Estimates, from a fitted model

ML-estimated out-of-plane lattice constant [ångströms]:
BaGdCo4O7 (space group P31c) | 8.82
TcSb (space group R-3m) | 8.19
ZnNiPt2 (space group P4/mmm) | 4.503
LiTlO2 (space group R-3m) | 15.21
Cs6Na3AlSb4 (space group P63/mmc) | 11.31
TbPt2P2 (space group I4/mmm) | 9.66
Bi5Dy9O5 (space group P4/n) | 7.89
Sr2HN (space group R-3m) | 19.40
Mo3RhSe6 (space group P6322) | 12.16
YGaCdO4 (space group R-3m) | 24.63
NaNi0.98Mn0.02O2 (space group R-3m) | 17.92
Cu6TiTa (space group P-6m2) | 5.52
Nb2TiO6 (space group P4_2/mnm) | 7.42
NdS2As2 (space group P4/nmm) | 10.67
In7.52Y0.48C3BrO25 (space group P63) | 8.27
VTlLa (space group P-62m) | 5.88
DyNi4Ge2 (space group P42/mnm) | 5.23
Rb2LiGa0.8Dy0.2Br6 (space group I4/mmm) | 12.59
Cr2Bi12S7 (space group P63/m) | 18.24
Si0.35ZnAg2Sn0.65S4 (space group I-4) | 10.98
Mo0.3P0.7O2 (space group P42/mnm) | 7.35
Mg2NiH5 (space group P4/nmm) | 8.35
YbV0.92Mn0.08O4 (space group I4_1/amd) | 6.33
ZnRb4Cl6 (space group R-3c) | 17.06
Tl2SeBr6 (space group P4/mnc) | 11.21
K3Li2GaW4O16 (space group I-42d) | 10.37
Ca9Ge3N2 (space group P-3m1) | 10.68
MgB2S3F2 (space group P31m) | 7.72
Al2YbC2 (space group I4/mmm) | 7.81
Ba25P33Ni49 (space group P-6m2) | 8.44
ZrNa2TeO6 (space group R3) | 14.00
FeGaCdTe4 (space group I-42m) | 10.67